Compound & Symmetry & Theory & Predicted band gap [eV] \\
\hline
triclinic Gd4V2Ag18Mo3O34 & P-1, #2 & ML-r2SCAN+U+rVV10 & 0.23 \\
Ru16Si9 & I-4 & ML-PBEsol & 0.00 \\